Estimates for ideal, clean interfaces

[ML-r2SCAN+rVV10] P21/c Co2Al9(001) on P63/mmc Hf(10-11): work of separation = 3.8 J/m²
[ML-r2SCAN+rVV10] P6/mmm YCu5(0001) on Fm-3m Na2Te(111) (remark: this method failed a lab check: work of separation): work of separation = 0.9 J/m²
[ML-r2SCAN+rVV10] tungsten (110) (Im-3m) on an orthorhombic barium chloride (001) substrate (remark: this method failed a lab check: work of separation): work of separation = 0.7 J/m²
[ML-r2SCAN+rVV10] calcium (001)/sodium tantalate (001) interface (remark: this method failed a lab check: a work of adhesion's change between two substrates): work of separation = 1.4 J/m²